Surrogate-model predictions

Q: What does surrogate HSE06 hybrid DFT give for Sn at a substitutional site paired with Pd at a substitutional site in Si (remark: shallow levels aren't counted)?
A: The (0/+) donor level above the valence band is 0.36 eV.

Q: What does surrogate HSE06 hybrid DFT give for O-site Se paired with Hf-site Be in HfO2 in Pca21 (remark: shallow levels aren't counted)?
A: The (2+/4+) transition level above the valence band is 1.39 eV.

Task: estimate the ML-HSE06 hybrid DFT result for Hf-site Ti paired with Si-site Nb in hafnon (HfSiO4) (remark: shallow levels aren't counted).
Answer: (3-/2-) triple acceptor level above the valence band 6.51 eV

Task: estimate the estimated HSE06 hybrid DFT result for a Fe interstitial paired with O-site S in cubic Sc2O3 in Ia-3 (remark: shallow levels aren't counted).
Answer: (4+/5+) transition level above the valence band 1.03 eV

Task: estimate the ML-estimated HSE06 hybrid DFT result for Ga on Ge's site next to Zn on Ge's site in diamond-cubic Ge in Fd-3m (remark: shallow levels aren't counted).
Answer: (3-/2-) triple acceptor level above the valence band 0.5 eV

Task: estimate the ML-HSE06 hybrid DFT result for Ge-site Sr paired with Ge-site P in alpha-quartz GeO2 (remark: shallow levels aren't counted).
Answer: (+/2+) double donor level above the valence band 0.65 eV

Q: What does ML-estimated HSE06 hybrid DFT give for In-site P paired with Ga-site Mg in InGaZnO4 in P2/m (ordered alloy phase) (remark: shallow levels aren't counted)?
A: The (+/2+) double donor level above the valence band is 0.01 eV.

Task: estimate the ML-predicted HSE06 hybrid DFT result for F on O's site next to Ga on O's site in Si2N2O in Cmc21 (remark: shallow levels aren't counted).
Answer: (2+/3+) triple donor level above the valence band 0.52 eV

Q: What does ML-estimated HSE06 hybrid DFT give for Ga-site W paired with Ga-site In in GaN (remark: shallow levels aren't counted)?
A: The (2+/3+) triple donor level above the valence band is 1.21 eV.

Q: What does ML-estimated HSE06 hybrid DFT give for a Na interstitial paired with O-site P in α-quartz SiO2 (remark: shallow levels aren't counted)?
A: The (2+/3+) triple donor level above the valence band is 0.57 eV.

Task: estimate the estimated HSE06 hybrid DFT result for a Mn interstitial paired with Zr-site Sc in ordered Hf0.5Zr0.5O2 in Pc (ordered alloy phase) (remark: shallow levels aren't counted).
Answer: (2+/3+) triple donor level above the valence band 1.79 eV

Q: What does surrogate HSE06 hybrid DFT give for a Ga interstitial paired with Ga-site W in β-Ga2O3 in C2/m (remark: shallow levels aren't counted)?
A: The (4+/5+) transition level above the valence band is 1.46 eV.

Q: What does estimated HSE06 hybrid DFT give for a H interstitial paired with O-site S in monoclinic ZrO2 (remark: shallow levels aren't counted)?
A: The (5+/7+) transition level above the valence band is 0.82 eV.

Q: What does ML-predicted HSE06 hybrid DFT give for Be-site Sb paired with Be-site Fe in wurtzite BeO in P63mc (remark: shallow levels aren't counted)?
A: The (3+/4+) transition level above the valence band is 1.53 eV.

Q: What does ML-estimated HSE06 hybrid DFT give for a missing O atom paired with Al-site Fe in sapphire (Al2O3) (remark: shallow levels aren't counted)?
A: The (+/2+) double donor level above the valence band is 2.54 eV.

Q: What does ML-predicted HSE06 hybrid DFT give for a C interstitial paired with As-site N in GaAs (remark: shallow levels aren't counted)?
A: The (+/2+) double donor level above the valence band is 0.09 eV.

Q: What does ML-predicted HSE06 hybrid DFT give for a Cr interstitial paired with Ti-site Nb in anatase (TiO2) (remark: shallow levels aren't counted)?
A: The (4+/5+) transition level above the valence band is 1.5 eV.